# Machine-learning estimates

Task: estimate the ML-r²SCAN+rVV10 result for Ti5Si4(001)/Cu(100), fit 2.
Answer: contact potential difference Φ(Ti5Si4) − Φ(Cu) -0.70 eV

Task: estimate the ML-r²SCAN+rVV10 result for YSb(100)/Ti3Al(0001), fit 2.
Answer: contact potential difference Φ(YSb) − Φ(Ti3Al) -0.30 eV

Q: What does ML-r²SCAN+rVV10 give for Mo5Si3(101)/TiN(100)?
A: The contact potential difference Φ(Mo5Si3) − Φ(TiN) is 1.69 eV.

Q: What does ML-r²SCAN+rVV10 give for SrNbO3(010)/SrSn(010)?
A: The contact potential difference Φ(SrNbO3) − Φ(SrSn) is 0.06 eV.

Q: What does ML-r²SCAN+rVV10 give for Rh(110)/V3B2(100)?
A: The contact potential difference Φ(Rh) − Φ(V3B2) is 0.80 eV.

Task: estimate the ML-r²SCAN+rVV10 result for Pt2Ge(10-10)/Ni3Si(100).
Answer: contact potential difference Φ(Pt2Ge) − Φ(Ni3Si) 0.10 eV

Q: What does ML-r²SCAN+rVV10 give for WB2(0001)/TbMg(110)?
A: The contact potential difference Φ(WB2) − Φ(TbMg) is 1.78 eV.

Q: What does ML-r²SCAN+rVV10 give for Pt(111)/Nb3Ge(111)?
A: The contact potential difference Φ(Pt) − Φ(Nb3Ge) is 2.12 eV.

Task: estimate the ML-r²SCAN+rVV10 result for Zr2Si(101)/Sr2Nb5O9(001).
Answer: contact potential difference Φ(Zr2Si) − Φ(Sr2Nb5O9) 0.34 eV

Task: estimate the ML-r²SCAN+rVV10 result for LaZn5(11-21)/Tm(0001).
Answer: contact potential difference Φ(LaZn5) − Φ(Tm) 0.62 eV

Task: estimate the ML-r²SCAN+rVV10 result for TaB2(0001)/Co2FeAl(110).
Answer: contact potential difference Φ(TaB2) − Φ(Co2FeAl) 0.14 eV

Task: estimate the ML-r²SCAN+rVV10 result for I4/mmm TiGa3(001) on P63/mmc Dy(0001), fit 2.
Answer: contact potential difference Φ(TiGa3) − Φ(Dy) 0.99 eV

Q: What does ML-r²SCAN+rVV10 give for TaP(103)/Nb3Al2C(100)?
A: The contact potential difference Φ(TaP) − Φ(Nb3Al2C) is 1.04 eV.

Q: What does ML-r²SCAN+rVV10 give for WN(0001)/Ni2Si(100)?
A: The contact potential difference Φ(WN) − Φ(Ni2Si) is 0.66 eV.

Task: estimate the ML-r²SCAN+rVV10 result for Fm-3m NdSe(100) on Im-3m V(100).
Answer: contact potential difference Φ(NdSe) − Φ(V) -1.27 eV

Task: estimate the ML-r²SCAN+rVV10 result for Cu(111)/BaNbO3(100).
Answer: contact potential difference Φ(Cu) − Φ(BaNbO3) 2.54 eV